A fitted model's guesses for known or invented materials (not first-principles results)

## RaSc(BO3)F2 [P-62c], (0001) slab
ML-r2SCAN results
E_vac − E_VBM: 5.46 eV

## Al0.63Hf0.37OxNy glass (N/(N+O) = 0.49)
ML-r2SCAN results
remark: a learned potential made the glass
zero-frequency dielectric constant: 14.8

## MoFe2As4 [Fd-3m], neutral arsenic vacancy, As-rich
ML-r2SCAN results
defect formation enthalpy ΔH_f: 1.66 eV

## Mn13InAg2Ge3 [Cmmm]
ML-PBEsol results
K_0: 163 GPa

## Sr2Fe6O13 [C2/m], (201) slab, from the bulk band edges
ML-r2SCAN+U results
E_vac − E_VBM: 5.78 eV

## Zr6PtSn2 [Pmm2]
ML-r2SCAN results
plasma frequency: 3.12 eV

## argyrodite Cu7PS6 [P2_13]
ML-r2SCAN results
remark: without LO-TO splitting
highest Γ-point phonon frequency: 509 cm^-1

## Ca8MgHg3As4Se6 [P-3m1], neutral selenium vacancy, Se-rich
ML-r2SCAN+rVV10 results
defect formation enthalpy ΔH_f: 4.98 eV

## Ga0.58Mg0.23Zr0.19O1.48 glass
ML-r2SCAN results
remark: a learned potential made the glass
zero-frequency dielectric constant: 13.4

## InAlP (In fraction 0.0625)/GaAs0.1875P0.4375Sb0.375 interface, strained to In0.375Ga0.625As (001)
ML-HSE06+SOC results
remark: this method failed a lab check
band offset VBM(first layer) − VBM(second layer): -0.95 eV

## Zr6Si3Sn3Te9Se2 [Pmmm]
ML-HSE06 results
estimated E_g: 0.00 eV

## Ga6Ge5 [R-3c]
ML-r2SCAN results
hole mass: 0.265 mₑ

## CaLuSi2 [P2_1/m], (210) slab
ML-r2SCAN results
specific surface energy: 0.96 J m⁻²

## CuZn(110) on SiO2(110) (rutile structure)
ML-r2SCAN+rVV10 with HSE06 band edges results
E_c − E_F at the interface: 3.31 eV

## AlAsO4 (aluminium arsenate) [P2/c]
ML-r2SCAN results
Tr(κ_L)/3 of the isotopically pure material at 300 K (BTE, r2SCAN functional): 26.5 W m-1 K-1

## Li2MgBr4 [Cmmm], cobalt on the magnesium site
ML-r2SCAN with HSE06 band edges results
remark: further charges may be stable
(0/-) CTL above the VBM: 4.25 eV

## bcc tantalum metal, dilute-limit La incorporation
ML-r2SCAN results
enthalpy of solution from the pure element: 2.89 eV

## Nb3Be2Si2 [Immm], (101) slab
ML-r2SCAN results
work function φ: 4.39 eV

## PaP2O6F2 [P-3m1], (0001) slab
ML-r2SCAN+rVV10 results
specific surface energy: 0.17 J m⁻²

## SrGaAlSe4 [C2]
ML-r2SCAN results
ΔH_f: -1.33 eV per atom

## LiCrHP2O7 [P-1], Cl on O's site, in the growth that favours it most
ML-r2SCAN with HSE06 band edges results
remark: further charges may be stable
defect formation energy with E_F halfway between the VBM and CBM: 2.79 eV

## AgCu2AsS4 [I-42m], fluorine at an interstitial site, in the growth that favours it most
ML-r2SCAN with HSE06 band edges results
remark: further charges may be stable
defect formation energy with E_F halfway between the VBM and CBM: 1.28 eV

## tetragonal SrO2(001) on top of tetragonal ZnSiAs2(100)
ML-r2SCAN+rVV10 with HSE06 band edges results
band offset VBM(film) − VBM(substrate): -1.21 eV

## CdSeTe (Te fraction 0.8125)/InSb interface, strained to MgTe (001)
ML-HSE06+SOC results
remark: this method failed a lab check
band offset VBM(first layer) − VBM(second layer): -0.80 eV

## Hg0.375Cd0.125Mg0.5Te/InSb interface, strained to GaSb (001)
ML-HSE06+SOC results
remark: this method failed a lab check
band offset CBM(second layer) − CBM(first layer): -0.26 eV

## Zn0.0625Cd0.4375Mg0.5Se/AlSb on InAs0.375P0.625(001)
ML-HSE06+SOC results
remark: this method failed a lab check
band offset CBM(second layer) − CBM(first layer): 0.67 eV

## Nb2PdSe6 in bilayer form
ML-r2SCAN+rVV10 results
remark: this method failed a lab check
work of separation: 0.355 J m⁻²

## Ta2S2O11 [P-1]
ML-r2SCAN+D4 results
ΔH_f: -2.16 eV per atom

## As22Se43W29Zn6 glass
ML-r2SCAN+rVV10 results
remark: a learned potential made the glass
formation energy per atom: -0.29 eV per atom

## monoclinic MoO2(10-1) on top of cubic Ge(111)
ML-r2SCAN+rVV10 results
remark: this method failed a lab check
work of separation: 1.32 J m⁻²

## ML phosphorene supported on CoSi2(110)
ML-r2SCAN+rVV10 with HSE06 band edges results
remark: this method failed a lab check
E_c − E_F at the interface: 0.58 eV